Compound; Symmetry; System; Method; Remark; Result
Sc2O2Se; P63/mmc; N on O's site, in the growth that favours it most; ML-r2SCAN with HSE06 band edges; further charges may be stable; formation energy for E_F in the middle of the band gap 0.3 eV
amorphous Si0.72Ta0.25Al0.03O2.11; -; -; ML-r2SCAN; a learned potential made the glass; formation energy per atom (ΔE_f) -2.9 eV atom⁻¹
Sc4Zn12Co3Pt2; P-62m; (30-31) surface; ML-r2SCAN; -; surface formation energy 1.4 J/m2
orthorhombic CaMgAl2P2O2; Pmc21, no. 26; -; ML-HSE06; -; formation energy -1.9 eV atom⁻¹
HfO2–crystalline MoVN2 interface; -; -; ML-r2SCAN; a learned potential made the glass; unrelaxed W_ad 2.0 J/m2
InAlN2; Pmc21; Ni on Al's site; an ML model of the study of a defect (r2SCAN, against HSE06's band edges); further charges may be stable; defect formation energy at mid-gap under the most favorable growth conditions 2.6 eV
BaSrGdSnO6; P-1; -; ML-HSE06; -; estimated band gap 0.0 eV
monoclinic BeRh2Se4; C2/m, no. 12; -; ML-r2SCAN; without LO-TO splitting; highest phonon wavenumber at q = 0 (without LO–TO splitting) 440 1/cm
monoclinic Nb6Te2Se; C2/m, no. 12; -; ML-r2SCAN, from the Fermi surface; -; mean plasma frequency 2.6 eV
orthorhombic Cs2SrBr4; Pbam, no. 55; -; ML-r2SCAN; -; bulk modulus B 14 GPa
P-31c Ti3O(0001) on Pnma BaH2(100); -; -; ML-r2SCAN+rVV10 with HSE06 band edges; this method failed a lab check; electron injection barrier 1.0 eV
monoclinic Ta6NbRu2(11-1) slab; C2/m, no. 12; -; ML-r2SCAN; -; surface formation energy 3.0 J/m2
In0.1875Al0.125Ga0.6875As0.5P0.5/GaAs0.75Sb0.25 on InP(001); -; -; ML-HSE06 + SOC; this method failed a lab check; conduction-band offset (GaAs0.75Sb0.25 minus In0.1875Al0.125Ga0.6875As0.5P0.5) -0.2 eV
cubic Zn3Ru(100) slab; Pm-3n, no. 223; -; ML-RPBE; -; ΔE_OH* (RPBE) -0.2 eV
P-3m1 PtSe2(0001) on I-42d SiO2(110); -; -; ML-r2SCAN+rVV10; this method failed a lab check; work of separation per unit area 0.5 J/m2
AcGaMoO5; C2/c; -; ML-HSE06; -; clamped-ion dielectric permittivity ε(∞) 5.3
orthorhombic Li2HgSnSe2S2; Pmm2, no. 25; -; ML-HSE06 + SOC; -; effective mass of holes 0.7 m0
amorphous Si73Al22Mg5 oxide; -; -; an ML model of a learned potential; -; mass density 2.3 g cm⁻³
As solute in Ru at 450 K; -; -; ML-r2SCAN; -; grain boundary segregation free energy -1.0 eV
Li2Sr2Nb4O13; I4/mmm; O migration by the vacancy mechanism, charge: -2, path: the easiest; ML-r2SCAN on a learned potential's paths; -; barrier height for migration 0.7 eV
GaAs0.6875P0.1875Sb0.125/Ga on Ge(110); -; -; ML-HSE06 + SOC; this method failed a lab check; conduction-band offset (Ga minus GaAs0.6875P0.1875Sb0.125) -0.1 eV
orthorhombic Sr2TiTaO6; Cmmm, no. 65; -; ML-r2SCAN; -; estimated band gap 0.0 eV
orthorhombic TiWMnCo9; Pmma, no. 51; -; ML-r2SCAN; -; plasma energy 2.9 eV
La solute in Ag at 850 K; -; -; ML-r2SCAN; -; grain boundary segregation free energy -0.9 eV
Li18Mg5Ag12H12Br10Cl18; P2; -; ML-r2SCAN; -; electron effective mass m* 0.5 m0
cubic Ti3HfN; Pm-3m, no. 221; neutral vacancy on the Hf sublattice, Hf-rich conditions; ML-r2SCAN+rVV10; -; E_form 3.2 eV
Tl2ZrBr5F; I4mm; -; ML-r2SCAN+rVV10; without LO-TO splitting; highest phonon wavenumber at q = 0 (without LO–TO splitting) 413 1/cm
Nd3AsSe2; Immm; -; ML-r2SCAN+rVV10; -; formation energy -2.1 eV atom⁻¹
monolayer HfSe2 on Pd(111); -; -; ML-r2SCAN+rVV10 with HSE06 band edges; this method failed a lab check; electron injection barrier 0.4 eV
K(110)/rock salt-structured KCl(001) interface; -; -; ML-r2SCAN+rVV10 with HSE06 band edges; -; electron injection barrier 0.9 eV
orthorhombic GeFeSe2; Aem2, no. 39; -; ML-r2SCAN+rVV10; without LO-TO splitting; highest phonon wavenumber at q = 0 (without LO–TO splitting) 262 1/cm
interface of LaInO3 with LaxY1−xLuO3 (x = 0.5), coherently strained to (001)-oriented SrZrO3; -; -; an ML model of a dielectric-dependent hybrid + SOC; this method failed a lab check; conduction-band offset (La0.5Y0.5LuO3 minus LaInO3) 2.0 eV